These calculated values have been blurred a little, so none is exact

crystal, space group, case, method, remark, result
monoclinic HZO, "Pc, monoclinic", "scandium–silicon complex (Sc_Hf–Si_Hf), an ordered alloy", approximate hybrid DFT (HSE06), some electrons of Sc_Hf–Si_Hf(-2) may be the host's own, "binding energy (Sc_Hf⁻¹ + Si_Hf⁻¹ -> (Sc_Hf-Si_Hf)⁻², energy cost of separating the pair) 0.01 eV"
cubic diamond (carbon), -, phosphorus-vacancy complex (P_C–V_C), approximate hybrid DFT (HSE06), -, "binding energy (neutral defects, energy cost of separating the pair) 8.34 eV"
ferroelectric orthorhombic hafnium oxide, -, carbon–titanium complex (C_O–Ti_Hf), approximate hybrid DFT (HSE06), -, "binding energy (C_O⁻² + Ti_Hf⁻² -> (C_O-Ti_Hf)⁻⁴, energy cost of separating the pair) -1.2 eV"
bulk 2H-molybdenum disulfide, -, "Cl_i migration, +1 charge state", approximate hybrid DFT (HSE06), -, migration barrier within the (0 0 1) plane 0.18 eV